Machine-learning estimates, not calculations

[ML-predicted r2SCAN+rVV10] Pmn2_1 TaIrTe4(001)/C2/m Nb6C5(11-1): work of separation W_sep = 1.52 J m⁻²
[ML-predicted r2SCAN+rVV10] P4/mbm RbAlF4(001) on P-421m BaSe3(001): work of separation W_sep = 0.15 J m⁻²
[ML-predicted r2SCAN+rVV10] Pm-3m HoRh(110)/Im-3m Fe(100): work of separation W_sep = 3.35 J m⁻²
[ML-predicted r2SCAN+rVV10] P2_13 PdGa(100)/Fd-3m Gd2Ti2O7(100) (remark: this method failed a lab check: work of separation): work of separation W_sep = 1.02 J m⁻²
[ML-predicted r2SCAN+rVV10] Pm-3m Cu3Au(100)/Fd-3m Bi2Ir2O7(100): work of separation W_sep = 1.64 J m⁻²
[ML-predicted r2SCAN+rVV10] La(001)/OsO2(110) (rutile type) (remark: this method has passed no lab check, and failed one on pairs that react): work of separation W_sep = 4.59 J m⁻²
[ML-predicted r2SCAN+rVV10] P63mc BeO(0001)A on R-3 Te4O9(0001): work of separation W_sep = 0.75 J m⁻²
[ML-predicted r2SCAN+rVV10] Imma BaAg2(011)/Cmcm TiSi2(010): work of separation W_sep = 1.55 J m⁻²
[ML-predicted r2SCAN+rVV10] P6_3/mmc Tl(10-11)/P6_3/mmc MoTe2(0001) (remark: this method failed a lab check: work of separation): work of separation W_sep = 0.52 J m⁻²
[ML-predicted r2SCAN+rVV10] I-4 Ti3Ge(101)/I4/mcm Nb5Ge3(101): work of separation W_sep = 4.22 J m⁻²
[ML-predicted r2SCAN+rVV10] P6_3/mcm Mn5Ge3(10-10)/Fd-3m C(110) (remark: this method failed a lab check: work of separation): work of separation W_sep = 3.49 J m⁻²
[ML-predicted r2SCAN+rVV10] Fm-3m ZrN(100)/Fm-3m Rh(110): work of separation W_sep = 3.47 J m⁻²
[ML-predicted r2SCAN+rVV10] P6_3mc GaN(10-10)/R-3m Sr3P2O8(0001): work of separation W_sep = 0.87 J m⁻²
[ML-predicted r2SCAN+rVV10] R-3m AgInO2(01-12)/F-43m Li2AgSb(100): work of separation W_sep = 1.2 J m⁻²
[ML-predicted r2SCAN+rVV10] P4/mmm MnAl(001)/P4_2/mnm IrO2(110): work of separation W_sep = 4.25 J m⁻²
[ML-predicted r2SCAN+rVV10] Im-3m Cr(110)/Pm-3m Fe4N(100): work of separation W_sep = 4.64 J m⁻²
[ML-predicted r2SCAN+rVV10] P6_3mc MoN(10-11)/P6/mmm VB2(10-11): work of separation W_sep = 2.92 J m⁻²
[ML-predicted r2SCAN+rVV10] Fm-3m MgS(100) on P42/ncm AuBr(001): work of separation W_sep = 0.2 J m⁻²
[ML-predicted r2SCAN+rVV10] Pm-3m ScPd3(100)/I-42d CuGaSe2(110) (remark: this method failed a lab check: work of separation): work of separation W_sep = 1.91 J m⁻²
[ML-predicted r2SCAN+rVV10] P4_2/mnm Ti2N(111)/P6/mmm FeSn(10-10): work of separation W_sep = 2.67 J m⁻²
[ML-predicted r2SCAN+rVV10] Cmcm NiB(010)/Fm-3m Xe(110) (remark: this method failed a lab check: work of separation): work of separation W_sep = 0.2 J m⁻²
[ML-predicted r2SCAN+rVV10] K(110)/GaPO4(01−12) (berlinite type) (remark: this method failed a lab check: a work of adhesion's change between two substrates): work of separation W_sep = 1.57 J m⁻²
[ML-predicted r2SCAN+rVV10] Fm-3m Th(110)/I4_1/a ZrGeO4(001) (remark: this method failed a lab check: work of separation): work of separation W_sep = 2.48 J m⁻²
[ML-predicted r2SCAN+rVV10] Ca(001)/Pd-terminated PdCoO2(0001) (delafossite type) (remark: this method has passed no lab check, and failed one on pairs that react): work of separation W_sep = 3.47 J m⁻²